Calculated results with some random noise added

| formula | symmetry | case | method | remark | result |
|---|---|---|---|---|---|
| baddeleyite-type hafnium(IV) oxide | - | complex of a sulfur substitutional on oxygen and a missing oxygen atom (S_O–v_O) | approximate hybrid DFT (HSE06) | a level of S_O–v_O may be missing | (1+/2+) CTL below the CBM 1.23 eV |
| alpha-aluminum(III) oxide | - | complex of a carbon substitutional on oxygen and a silicon substitutional on aluminum (C_O–Si_Al) | approximate hybrid DFT (HSE06) | - | binding energy of the complex ((C_O–Si_Al) (q = +3) from C_O (q = +2) + Si_Al (q = +1), positive means attraction) -0.07 eV |
| alpha-quartz silicon(IV) oxide | - | complex of a germanium substitutional on silicon and a missing silicon atom (Ge_Si–v_Si) | approximate hybrid DFT (HSE06) | Ge_Si–v_Si(-1) may not be converged; Ge_Si–v_Si can rearrange into a lower defect | binding energy of the complex ((Ge_Si–v_Si) (q = -1) from Ge_Si (q = 0) + v_Si (q = -1), positive means attraction) 1.26 eV |
| wurtzite GaN | P63mc | Ge on Ga's site next to a vacancy of N | approximate hybrid DFT (HSE06) | - | binding energy of the complex (Fermi energy at the valence band edge, positive means attraction) -1.21 eV |
| 4H-carborundum | - | complex of a magnesium substitutional on silicon and a titanium substitutional on silicon (Mg_Si–Ti_Si) | approximate hybrid DFT (HSE06) | - | binding energy of the complex (neutral defects, positive means attraction) -0.37 eV |
| monoclinic zirconium(IV) oxide | P21/c, #14 | complex of a carbon substitutional on oxygen and a magnesium substitutional on zirconium (C_O–Mg_Zr) | approximate hybrid DFT (HSE06) | - | binding energy of the complex (Fermi energy at the conduction band edge, positive means attraction) -1.37 eV |
| β-gallium sesquioxide | C2/m, #12 | complex of a fluorine substitutional on oxygen and a silicon substitutional on gallium (F_O–Si_Ga) | approximate hybrid DFT (HSE06) | - | binding energy of the complex ((F_O–Si_Ga) (q = +2) from F_O (q = +1) + Si_Ga (q = +1), positive means attraction) -0.66 eV |
| diamond-cubic elemental silicon | Fd-3m, #227 | vacancy-assisted diffusion of substitutional nitrogen on silicon sites, neutral, unpaired electrons: 1 | approximate DFT (r2SCAN) | The program warned of excitonic_instability at the lowest form or on the highest hop, so an electronic state may not be the lowest | migration energy (E_m) for three-dimensional transport 3.03 eV |